Estimates, from a fitted model

Columns: ML-estimated band gap [eV]; ML-estimated Debye temperature [K]; ML-estimated incompressibility [GPa]
MgH1.11Cl0.39: 3.3 513 44.0
In0.25Ga0.75Ag1.75Sb5.75Se11: 1.0 170 32.2
NiO3Si: 4.7 663 141
IrZnF6: 2.3 240 25.9
Ca3V2Se4O16: 2.9 364 52
BaSbSCl3: 3.3 183 22.5
In15.8Bi10.2S38: 1.4 216 39.7
V6Tl3As4H3O31: 2.6 316 56
Rb2MnF9: 2.4 184 16.2
NaLa2Nb0.2Ta0.8O6: 4.2 373 95
Hg0.98In0.02S: 1.8 139 31.9
Mn0.5Zn0.5Ga2Se4: 2.4 240 46.9
Ag3.6Ba6Sn3.4S16: 2.2 230 45.7
Na2Zn0.92Hg0.08Ge2Se6: 2.4 185 24.4
SnIn2BaSe6: 1.8 179 30.9
Al0.31In0.69As: 1.1 274 64
ZnAgAsO4: 3.0 252 63
MoNiLu2O6: 1.0 389 171
EuB0.8In0.2As2: 0.68 230 56
Na0.05K1.95TiAg2S4: 2.3 223 27.9
BaAl2S4 (barium aluminum sulfide): 5.0 291 37.6
Na4Ge3B6O17: 5.4 584 78
Ga3NaS5 (No. 155): 3.5 266 33.0
Ag0.4Mg0.6BiSO: 1.6 236 65